Output of a DFT surrogate for materials that may not exist (not calculations):

At the ML-r²SCAN with HSE06's shift level, LaHfPbOx glass (La:Hf:Pb = 46:33:21) (remark: a learned potential made the glass; this method failed a lab check) shows an estimated Tauc gap of 3.51 eV. According to ML-HSE06, the point defect Sm(Cd) in CdZnTe2 (#122) (remark: further charges may be stable; 4f levels left out) has a (+/0) donor level above the valence band of 1.87 eV. At the ML-r²SCAN+rVV10 level, silver bromide (100) deposited on thorium monoselenide (100) (remark: this method failed a lab check) shows a work of interfacial separation of 1.34 J/m^2. According to ML-r2SCAN, CoHg2Bi5TeO14 (#6) has a B_0 of 72 GPa. According to ML-r2SCAN, the neutral point defect V(O) in lanthanum aluminate (#62) (oxygen-rich environment) has an energy of formation of 6.84 eV. At the ML-r²SCAN+rVV10 level, a two-layer NbOBr2 slab (remark: this method failed a lab check) shows an interlayer separation energy of 0.226 J/m^2. At the ML-r²SCAN with HSE06's shift level, amorphous Si50P25Sr25 oxide (remark: a learned potential made the glass; this method failed a lab check) shows an estimated Tauc gap of 6.96 eV. According to ML-r2SCAN, Sc-Si-O-N glass (cation ratio Sc:Si = 65:35, N/(N+O) = 0.44) (remark: a learned potential made the glass) has an ε(0) of 16.8. According to ML-r²SCAN+rVV10 with HSE06 band edges, R-3 ZnSnF6(01-12) on P63/mmc MoSe2(0001) has a valence-band offset (ZnSnF6 minus MoSe2) of -5.91 eV. According to ML-r²SCAN+rVV10, averaged at 300 K, Zr(CrO4)2 (Pnma) has an avg. m_h* of 5.1 m_0. According to ML-r2SCAN, KAcSeNH (#160) has an estimated bandgap energy of 2.66 eV. According to an ML model of the study of adsorption in HSE06+D4 (starting from r²SCAN's structures), the (110) surface of Ta5Ru8In5 (I4/m) has a ΔE_ads of O (HSE06-D4) of -1.15 eV.